To the reader: each result here is what a machine-learned model estimates the named functional would give, not a calculation or measurement. Some random noise has been added.

For the film-substrate work of separation (including relaxation, with the impurity remaining on the surface where it is more stable) for the antimony(0001)/monazite-structured lanthanum phosphate (010) interface after the addition of a sheet density of 9.3e14 B atoms per cm² (remark: this method failed a lab check: a work of adhesion's change between two substrates), the surrogate r2SCAN+rVV10 value is 0.2 J/m2.
Surrogate r²SCAN | ruthenium(0001) on CuAl2-structured dinickel boride (101) with 13.4 Cl atoms per square nanometre between them (remark: not checked against measurements) | work of adhesion (energy per area to part the interface into relaxed surfaces, leaving the impurity where the energy is lower) | about 1.7 J/m2
Here the work of separation (relaxed, with the impurity staying on whichever surface gives the lower energy) for thallium(0001) bonded to scheelite-structured barium tungstate (001) with H at a dose of 1.0e15 cm^-2 in between (remark: not checked against measurements) is given by surrogate r²SCAN as 0.04 J/m2.
Evaluating the impurity-modified work of separation for the CuPd(110)/delafossite-structured PdCoO2(01-12) stack with 11.6 S atoms per square nanometre between the layers (remark: this method has passed no lab check, and failed one on pairs that react) with surrogate r2SCAN+rVV10 gives 1.19 J/m2.
For the relaxed adhesion energy (work per area to split the interface, minimized over which surface keeps the impurity) of the nickel monoaluminide (110)/orthorhombic perovskite-structured lanthanum scandate (100) interface after the addition of P at 0.62 monolayer coverage (remark: not checked against measurements), surrogate r²SCAN yields 0.5 J/m2.
With surrogate r²SCAN, the relaxed work of separation (impurity left on the energetically preferred surface) for the ruthenium aluminide (110)/rhombohedral oxyfluoride-structured yttrium oxyfluoride (0001) interface with 5.0 O atoms per square nanometre (remark: not checked against measurements) is 0.4 J/m2.
As for the CuAu(101)-on-anti-CdI2-structured diniobium carbide (01-11) interface carrying 7.5e14 atoms/cm² of S (remark: this method has passed no lab check, and failed one on pairs that react), the relaxed separation energy per unit area with surrogate r2SCAN+rVV10 comes out at 1.18 J/m2.
Question: For vanadium(110) on spinel-structured magnesium aluminate (001) with O at a coverage of 0.95 ML where the two meet (remark: this method failed a lab check: a work of adhesion's change between two substrates), what is the interfacial work of separation (both surfaces relaxed, impurity retained by the one that binds it more strongly) in surrogate r2SCAN+rVV10? Answer: 0.65 J/m2.
With surrogate r²SCAN, the relaxed interfacial work of separation for tugarinovite-structured molybdenum dioxide (010) covered first with C impurities at 2.5e14 cm⁻² and then with aluminum(111) (remark: not checked against measurements) is 1.47 J/m2.
System: copper(111) on M′-fergusonite-structured yttrium tantalate (010) with 1.0e15 Mn atoms per square centimetre trapped beneath the film (remark: this method failed a lab check: a work of adhesion's change between two substrates); functional: surrogate r2SCAN+rVV10; relaxed separation energy per unit area: 1.3 J/m2.
Using surrogate r²SCAN, we find that the relaxed adhesion energy (work per area to split the interface, minimized over which surface keeps the impurity) for tin(100) bonded to wolframite-structured zinc tungstate (010) with 0.20 ML of F in between (remark: not checked against measurements) is 0.3 J/m2.
The entry for hafnium oxide (210) (polar orthorhombic hafnia type) coated with palladium(001), with 9.6e14 F atoms per square centimetre at the boundary (remark: not checked against measurements) records the surrogate r²SCAN work of separation (relaxed separated slabs minus the joined interface, per unit area, with the impurity on its preferred side) as 0.9 J/m2.
As for a film of bismuth(0001) on ruthenium diboride-structured osmium diboride (110) with P impurities at 6.0e14 cm⁻² at the interface (remark: not checked against measurements), the relaxed separation work with surrogate r²SCAN comes out at 0.18 J/m2.
The surrogate r²SCAN data give the relaxed separation work for tin(100)/rock salt-structured hafnium nitride (001) with Cl at a coverage of 0.58 ML between film and substrate (remark: not checked against measurements) as about 0.12 J/m2.
Estimated relaxed separation work for the gold(001)/spinel-structured magnesium gallate (001) junction incorporating a sheet density of 1.2e15 F atoms per cm² (remark: this method failed a lab check: a work of adhesion's change between two substrates) (surrogate r2SCAN+rVV10): about 1.4 J/m2.
With the surrogate r²SCAN functional, the work of separation (relaxed separated slabs minus the joined interface, per unit area, with the impurity on its preferred side) for the vanadium(110)/rhombohedral perovskite-structured lanthanum aluminate (11-20) boundary decorated with O at 9.9 atoms per nm² (remark: not checked against measurements) works out to 1.63 J/m2.
We report the surrogate r²SCAN relaxed adhesion energy (work per area to split the interface, minimized over which surface keeps the impurity) for lanthanum(111) on CrB-structured tantalum monoboride (111) with a sheet density of 1.4e15 O atoms per cm² trapped beneath the film (remark: not checked against measurements) as 0.95 J/m2.
The short answer is that the surrogate r²SCAN relaxed work of separation for the gallium(010)/molybdenum disilicide-structured tungsten disilicide (001) stack with 0.80 ML of F between the layers (remark: not checked against measurements) is 0.0 J/m2.
